## RhIrB (Fdd2)
ML-r²SCAN results
absorptance averaged over the solar spectrum in the opaque limit: 38.4 %

## tetragonal Pt4PdLa2Ge3 (P-4m2)
ML-r²SCAN results
absorptance averaged over the solar spectrum in the opaque limit: 43.9 %

## tetragonal CuNbZr2 (P4/mmm)
ML-r²SCAN results
absorptance averaged over the solar spectrum in the opaque limit: 35.3 %

## orthorhombic AgLa2GeSi2 (Fmmm)
ML-r²SCAN results
absorptance averaged over the solar spectrum in the opaque limit: 49.5 %

## La2Rh4ZnSb3 (P-4m2)
ML-r²SCAN results
absorptance averaged over the solar spectrum in the opaque limit: 47.5 %

## monoclinic Au5Zn7 (C2/m)
ML-r²SCAN results
absorptance averaged over the solar spectrum in the opaque limit: 21.5 %

## tetragonal Sn4SiSe3 (I4/mmm)
ML-r²SCAN results
absorptance averaged over the solar spectrum in the opaque limit: 39.2 %

## orthorhombic Al9Ca3La2 (Cmcm)
ML-r²SCAN results
absorptance averaged over the solar spectrum in the opaque limit: 41.3 %

## Mg3Nb2In3Cu (P-6m2)
ML-r²SCAN results
absorptance averaged over the solar spectrum in the opaque limit: 44.7 %

## tetragonal CuMoHf2 (P4/mmm)
ML-r²SCAN results
absorptance averaged over the solar spectrum in the opaque limit: 41.3 %

## orthorhombic CuPd2Y2 (Immm)
ML-r²SCAN results
absorptance averaged over the solar spectrum in the opaque limit: 41.7 %

## tetragonal Rh2Ta2Sr (I4/mmm)
ML-r²SCAN results
absorptance averaged over the solar spectrum in the opaque limit: 49.6 %

## hexagonal GaTh2N2 (P63/mmc)
ML-r²SCAN results
absorptance averaged over the solar spectrum in the opaque limit: 57.1 %

## monoclinic SnCu2Ba2 (C2/m)
ML-r²SCAN results
absorptance averaged over the solar spectrum in the opaque limit: 49.8 %

## TiAgSn (R3m)
ML-r²SCAN results
absorptance averaged over the solar spectrum in the opaque limit: 49.7 %

## tetragonal Ni4Nd2Ge3P (P4mm)
ML-r²SCAN results
absorptance averaged over the solar spectrum in the opaque limit: 46.9 %